Surrogate-model predictions

* film of P213 CoSi(110) on Fm-3m Rh(110): ML-estimated r2SCAN+rVV10 work of separation 4.71 J/m^2
* film of P6222 NbGe2(10-10) on P6/mmm LaGa2(10-11): ML-estimated r2SCAN+rVV10 work of separation 2.2 J/m^2
* film of Fm-3m ErAs(100) on P6222 NbSi2(0001): ML-estimated r2SCAN+rVV10 work of separation 1.89 J/m^2
* film of I-42d MgSiAs2(001) on Fm-3m SrO(100): ML-estimated r2SCAN+rVV10 work of separation 0.49 J/m^2
* P63/mmc Pm(0001) on I4/mmm OsAl2(001): ML-estimated r2SCAN+rVV10 (remark: this method failed a lab check: work of separation) work of separation 2.98 J/m^2
* film of Pnnm FeP2(001) on P-3m1 CaMg2As2(0001): ML-estimated r2SCAN+rVV10 work of separation 1.47 J/m^2
* NiAl(110)/Y2O3(110) interface: ML-estimated r2SCAN+rVV10 (remark: this method failed a lab check: a work of adhesion's change between two substrates) work of separation 1.29 J/m^2
* Cmcm ScGe(111) on Fd-3m SrPd2(110): ML-estimated r2SCAN+rVV10 work of separation 2.29 J/m^2
* film of P6/mmm ThIr5(0001) on P-3m1 PdTe2(0001): ML-estimated r2SCAN+rVV10 work of separation 2.77 J/m^2
* film of Pnnm FeAs2(001) on R-3m B6P(0001): ML-estimated r2SCAN+rVV10 work of separation 3.29 J/m^2
* film of P63/mmc Os(10-11) on P-3m1 Ti2O(01-11): ML-estimated r2SCAN+rVV10 work of separation 5.2 J/m^2
* film of P42/mnm MgF2(110) on Pnnm RuSb2(010): ML-estimated r2SCAN+rVV10 work of separation 0.39 J/m^2
* Pm-3n Nb3Au(110) on I-42d CuGaS2(110): ML-estimated r2SCAN+rVV10 (remark: this method failed a lab check: work of separation) work of separation 2.86 J/m^2
* film of Pm-3m RuAl(111) on Pm-3n Nb3Sn(100): ML-estimated r2SCAN+rVV10 work of separation 5.25 J/m^2
* Fm-3m SrS(100) on Pnma GaO2H(100): ML-estimated r2SCAN+rVV10 work of separation 0.56 J/m^2
* film of P4/mmm MnPd(001) on P4/mmm Ba2Nb5O9(001): ML-estimated r2SCAN+rVV10 work of separation 2.47 J/m^2